Estimated by a model fitted to DFT

At the surrogate r2SCAN+rVV10 level, Pm-3m LaPb3(110) on Pm-3m CoAl(110) shows a W$_{sep}$ of 2.02 J/m^2.